Surrogate-model predictions

La2O3 (P-3m1), Te migration by the vacancy mechanism, hexagonal, on O's site, paired with a vacancy of O, charge +2
functional: estimated DFT-HSE06
migration barrier: 1.49 eV

β-gallia (C2/m, monoclinic), Li–Be complex (Li_i–Be_i)
functional: ML-estimated DFT-HSE06
binding energy (positive if they attract) (Be_i(+2) + Li_i(+1) → Be_i–Li_i(+3)): -0.56 eV

cubic diamond (carbon), H–Sb complex (H_i–Sb_C)
functional: ML-predicted DFT-HSE06
remark: shallow levels aren't counted
transition level above valence band (+2/+1): 1.13 eV

alpha-quartz silicon dioxide, Li–Cu complex (Li_i–Cu_i)
functional: ML-DFT-HSE06
binding energy (positive if they attract) (between neutral defects): 4.14 eV

diamond cubic elemental silicon, Li–H complex (Li_i–H_i)
functional: ML-predicted DFT-HSE06
remark: shallow levels aren't counted
transition level above valence band (+2/0): 0.09 eV

baddeleyite (zirconium oxide), Be–Cl complex (Be_i–Cl_O)
functional: ML-estimated DFT-HSE06
remark: shallow levels aren't counted
transition level above valence band (+5/+3): 0.26 eV

α-aluminium oxide, Cu–vacancy complex (Cu_i–Vac_O)
functional: estimated DFT-HSE06
remark: shallow levels aren't counted
transition level above valence band (+4/+3): 1.54 eV

zinc-blende cadmium(II) telluride (F-43m, cubic), N–Sn complex (N_i–Sn_Cd)
functional: estimated DFT-HSE06
remark: shallow levels aren't counted
transition level above valence band (+1/-1): 1.27 eV